Estimates from a network trained on simulations for possibly hypothetical materials (not first-principles results)

ML-DFT (r2SCAN) gives the (131) face of Hf2CuC (hafnium copper carbide) (Cmcm) a surface energy per unit area of 1.99 J m⁻².
ML-RPBE predicts that the (211) nitrogen surface (Fm-3m) has a RPBE Ead(CH3) of 1.73 eV.
ML-DFT (r2SCAN) gives Ca5La (P4/mmm) a K0 of 18.3 GPa.
ML-r²SCAN+rVV10 with HSE06 band edges predicts that a Cd monovacancy (V_Cd) in Cd3SeS2 (Cm) (under the most favorable growth conditions for the defect) (remark: further charges may be stable) has a defect formation enthalpy with the Fermi energy at midgap of 2.04 eV.